Machine-learning estimates, not calculations

According to ML-predicted r2SCAN, interstitial rhenium diffusion in ZrO2 (space group P21/c) (monoclinic, charge +2) has a hopping barrier for long-range diffusion of 3.02 eV. At the estimated HSE06 level, Mn atom at an interstitial site in the +3 charge state in Si2N2O (space group Cmc21) (orthorhombic) shows a diffusion barrier of 0.65 eV. According to ML-predicted r2SCAN, interstitial S atoms [0] in zinc-blende ZnSe has a hopping barrier for long-range diffusion of 0.65 eV. At the estimated HSE06 level, vacancy-assisted Na on Al sites (with V_Al), q = -5 in wurtzite AlN shows an energy barrier for diffusion (excluding formation) of 2.5 eV. According to surrogate r2SCAN, migration of interstitial Pd in GaAs (space group F-43m) (zinc-blende, charge +1) has a migration barrier of 0.29 eV. According to ML-r2SCAN, vacancy-mediated Cu diffusion in SiC (space group P63mc) (4H, on Si's site, paired with a vacancy of Si, charge 0) has an activation energy for migration of 3.88 eV. At the ML-r2SCAN level, vacancy-mediated sulfur diffusion in CoSi2 (space group Fm-3m) (fluorite-type, on Co's site, paired with a vacancy of Co) shows a long-range migration barrier of 2.91 eV. According to ML-estimated r2SCAN, the 0 state of Si(i) in WS2 (space group P63/mmc) (bulk 2H) has a migration enthalpy of 0.95 eV. At the ML-predicted r2SCAN level, vacancy-assisted Te on O sites (with V_O) [+1] in ZnO (space group P63mc) (wurtzite) shows a kinetic barrier to long-range diffusion of 2.51 eV. At the surrogate HSE06 level, Ni(i), q = +2 in ZnS (zinc-blende) shows a hopping barrier for long-range diffusion of 0.76 eV. At the surrogate HSE06 level, interstitial chromium diffusion in Al2O3 (space group R-3c) (corundum, charge +1) shows an activation energy for migration of 3.2 eV. According to estimated r2SCAN, mobile interstitial Ba carrying total charge +2 in GaP (zinc-blende) has a hopping barrier for long-range diffusion of 1.24 eV. At the ML-HSE06 level, mobile interstitial Zn [0] in zircon, ZrSiO4 shows a migration enthalpy of 0.38 eV. According to ML-predicted r2SCAN, substitutional Fe on the Si sublattice diffusing with a Si vacancy, q = -2 in Si (diamond-cubic) has an activation energy for migration of 1.58 eV. According to ML-r2SCAN, Cr on interstitial sites in the +2 charge state in TiO2 (anatase) has a migration energy of 0.95 eV. At the ML-estimated r2SCAN level, Ti on interstitial sites carrying total charge +2 in YOF (space group R-3m) (rhombohedral) shows a long-range migration barrier of 1.79 eV.